Machine-learning estimates, not calculations

Within estimated HSE06, B in place of one Al atom next to a V_Al vacancy in zinc-blende AlAs is found to have a binding energy of the -3 complex of 0.03 eV.
Within ML-estimated HSE06, a nearest-neighbor pair of Sn substituting for C and B on the C site in 4H-SiC is found to have an equilibrium binding energy at the valence band's top of 1.34 eV.
Ag on Si's site next to interstitial O in diamond cubic Si was studied in ML-HSE06 (remark: shallow levels aren't counted), where its location of ε(+1/0) above the valence band edge equals 0.3 eV.
The Li interstitial adjacent to Ga substituting for O in β-Ga2O3 was studied in ML-predicted HSE06 (remark: shallow levels aren't counted), where its transition level above valence band (+2/+1) equals 2.72 eV.
Within surrogate HSE06, an extra, interstitial H atom beside Ge at a Ga site in InGaZnO4 (space group P2/m) (an ordered alloy) is found to have a neutral-state association energy of -0.33 eV.
Within ML-HSE06, Ge at a site normally held by Al paired with one Fe atom in an interstitial position at nearest-neighbour distance in wurtzite AlN (remark: shallow levels aren't counted) is found to have a thermodynamic charge transition level (+3/+2) from the valence band of 0.53 eV.
Within surrogate HSE06, the Ge_Zn-H_i pair in wurtzite ZnO (remark: shallow levels aren't counted) is found to have a position of the +3/+1 level above the VBM of 1.65 eV.
Within estimated HSE06, substitutional Na on the Al site with Ba on the Al sublattice as its nearest neighbour in θ-Al2O3 (remark: shallow levels aren't counted) is found to have a transition level above valence band (-1/-2) of 2.1 eV.